Estimates for ideal, clean interfaces

According to surrogate r2SCAN+rVV10, Rh (110) (Fm-3m) deposited on Cu3Al (021) (Pmmn) has a work of separation of 4 J/m².